Surrogate-model predictions

tetragonal TiAl(101) on hexagonal Hf2S(0001) was studied in ML-predicted r²SCAN+rVV10, where its work of interfacial separation equals 3.65 J/m².
Within ML-predicted r²SCAN+rVV10, Fm-3m ZrB12(111) on I4/mmm BaO2(001) (remark: this method failed a lab check: work of separation) is found to have a work of interfacial separation of 0.76 J/m².
Within ML-predicted r²SCAN+rVV10, I41md TaAs(001) on C2/c Cu6Sn5(100) is found to have a work of interfacial separation of 3.16 J/m².
trigonal MgCl2(0001) on hexagonal K3Sb(10-10) was studied in ML-predicted r²SCAN+rVV10, where its work of interfacial separation equals 0.17 J/m².